Estimated by a model fitted to DFT

crystal, symmetry, case, functional, remark, result
C, Fd-3m, Ge on C's site next to interstitial Mn, ML-estimated HSE06, shallow levels aren't counted, (0/−1) CTL below the CBM 0.44 eV
α-Al2O3, R-3c, C on Al's site next to Nb on Al's site, surrogate HSE06, shallow levels aren't counted, (+3/+1) CTL below the CBM 4.45 eV
beta-Ga2O3, -, carbon on the oxygen site neighboring bromine on the oxygen site (C_O–Br_O), ML-HSE06, shallow levels aren't counted, (+1/−1) CTL below the CBM 0.85 eV
ordered Hf0.5Zr0.5O2, Pc, "scandium on the hafnium site neighboring calcium on the zirconium site (Sc_Hf–Ca_Zr), modeled as an ordered alloy", ML-estimated HSE06, shallow levels aren't counted, (+1/0) CTL below the CBM 4.88 eV